# Values estimated by a neural network (not first-principles results)

We ran ML-r2SCAN meta-GGA on tetragonal Hf2Ti3Sn3O8 (space group I4mm) and found that its predicted E_gap is 0.00 eV.
We ran ML-r2SCAN meta-GGA on Ti4CuGaC2 (space group P-6m2) and found that its predicted E_gap is 0.00 eV.
We ran ML-r2SCAN meta-GGA on V3GeC (space group P2/m) and found that its predicted E_gap is 0.00 eV.
We ran ML-r2SCAN meta-GGA on tetragonal Ti2NbPtSb2 (space group I-42d) and found that its predicted E_gap is 0.00 eV.